## LaMn3 [Fm-3m], (100) surface
ML-RPBE results
energy of adsorption of OH (GGA-RPBE): -1.6 eV

## ScMn4Al8 [I4/mmm], (110) surface
ML-RPBE results
DFT (RPBE) adsorption energy for H*: -0.3 eV

## MnBW9C [Cmcm], (010) surface
an ML model of the study of adsorption in HSE06+D4 (starting from r2SCAN's structures) results
adsorption energy E_ads of CO calculated using HSE06 with the D4 dispersion correction: -2.5 eV

## Zr3TiGa2Fe6 [No. 31], (110) slab
ML-RPBE results
DFT (RPBE) adsorption energy for O*: -2.2 eV